# Properties predicted by machine learning for real and hypothetical materials (not first-principles results)

| Formula | Space group | Theory | Result |
|---|---|---|---|
| ScCuSb | P-1 | ML-DFT (r2SCAN) | plasma energy ħω_p 1.7 eV |
| Al3Ca5 | I4/mcm, No. 140 | ML-DFT (r2SCAN) | plasma energy ħω_p 2.3 eV |
| GdPdZn | Pnma | ML-r2SCAN, from the Fermi surface | average Drude plasma frequency 3.8 eV |
| La15Y5As12P4S4 | Cm | ML-r2SCAN+rVV10 | plasma energy ħω_p 2.9 eV |